ML estimates for real and hypothetical materials (not simulated directly)

We ran ML-r2SCAN+rVV10 on CuC<sub>3</sub>NH<sub>4</sub>I (2L) (remark: this method failed a lab check) and found that its work of separation is 0.224 J/m². We ran ML-DFT (r2SCAN) on the (131) surface of LiSrCaGe3 (space group Fmmm) and found that its work function is 3.41 eV.